Rough figures, taken from calculations and perturbed at random

diamond cubic Si (space group Fd-3m), N on Si's site next to interstitial C; approximate DFT-HSE06; binding energy of the complex (N_Si^{1+} + C_i^{0} ⇌ (N_Si–C_i)^{1+}, isolated defects minus complex) 3.43 eV
β-gallium oxide (space group C2/m), iron atom occupying a gallium lattice site next to a hafnium atom occupying a gallium lattice site; approximate DFT-HSE06; binding energy of the complex (neutral defects, isolated defects minus complex) 0.8 eV
wurtzite gallium nitride (space group P63mc), carbon atom occupying a nitrogen lattice site next to a carbon atom occupying a nitrogen lattice site; approximate DFT-HSE06; binding energy of the complex (C_N^{1-} + C_N^{1-} ⇌ (C_N–C_N)^{2-}, isolated defects minus complex) -0.08 eV
cubic Y2O3 (space group Ia-3), Zr on Y's site next to a vacancy of Y; approximate DFT-HSE06; binding energy of the complex (neutral defects, isolated defects minus complex) 3.85 eV
alpha-Al2O3 (space group R-3c), Ga on Al's site next to interstitial H; approximate DFT-HSE06 (remark: some electrons of Ga_Al–H_i(-2) may be the host's own); binding energy of the complex (Ga_Al^{1-} + H_i^{1-} ⇌ (Ga_Al–H_i)^{2-}, isolated defects minus complex) 0.13 eV
alpha-quartz silica (space group P3221), fluorine atom occupying an oxygen lattice site next to a vacancy on the silicon sublattice; approximate DFT-HSE06; binding energy of the complex (F_O^{1+} + V_Si^{1-} ⇌ (F_O–V_Si)^{0}, isolated defects minus complex) 4.82 eV
diamond-cubic germanium (space group Fd-3m), aluminum at a substitutional site next to phosphorus at a substitutional site; approximate DFT-HSE06; binding energy of the complex (E_F at midgap, isolated defects minus complex) 0.75 eV
IGZO (space group P2/m), magnesium atom occupying a zinc lattice site next to a zinc antisite on the gallium site, chemically ordered alloy; approximate DFT-HSE06; binding energy of the complex (E_F at the VBM, isolated defects minus complex) -0.1 eV
monoclinic hafnium oxide (space group P21/c), niobium atom occupying a hafnium lattice site next to the oxygen self-interstitial; approximate DFT-HSE06 (remark: the host may rearrange around Nb_Hf–O_i(-3)); binding energy of the complex (Nb_Hf^{1-} + O_i^{2-} ⇌ (Nb_Hf–O_i)^{3-}, isolated defects minus complex) -0.31 eV
MgO (space group Fm-3m), B on Mg's site next to a vacancy of Mg; approximate DFT-HSE06; binding energy of the complex (neutral defects, isolated defects minus complex) 5.95 eV
zincblende silicon carbide, boron atom occupying a silicon lattice site next to an oxygen atom occupying a carbon lattice site; approximate DFT-HSE06; binding energy of the complex (E_F at the CBM, isolated defects minus complex) 1.92 eV
HZO (space group Pc), vacancy on the oxygen sublattice next to a vacancy on the zirconium sublattice, chemically ordered alloy; approximate DFT-HSE06 (remark: v_O–v_Zr(-6) may not be converged; v_Zr can rearrange into a lower defect); binding energy of the complex (V_O^{2-} + V_Zr^{4-} ⇌ (V_O–V_Zr)^{6-}, isolated defects minus complex) -0.6 eV